Estimates, from a fitted model

compound | ML-estimated lattice constant a [ångströms]
Zr5.95Cr0.833V0.017Te2.2 (zirconium chromium vanadium telluride) (P-62m): 7.86
Mn0.19Al2Fe0.81O4 (manganese aluminum iron oxide) (Fd-3m): 8.33
Ho-Cd-Pt compound HoCdPt4 (F-43m): 7.46
Ir5O(PO4)6 (R-3): 7.47
La(GaGe)2 (P-3m1): 4.306
CsN (cesium nitride) (P-43n): 6.259
Yb-Ba compound YbBa (Pm-3m): 4.445
CaGeSb (P6/mmm): 4.787
Nb-W-Sn compound Nb2.1W0.9Sn0.92 (Pm-3n): 6.36
NaO12Se2V3 (P63): 7.77
GdHfSb (gadolinium hafnium antimonide) (I4/mmm): 4.198
Mo3.65Mn0.35 (Pm-3n): 6.63
Y12InPd7 (I4/mcm): 10.34
Cr19Ga19Fe19Cu9Ni34 (Fm-3m): 4.559
TiPrRuO (titanium praseodymium ruthenium oxide) (P4/nmm): 4.181
Eu0.98Bi0.02VO4 (europium bismuth vanadium oxide) (I4_1/amd): 7.52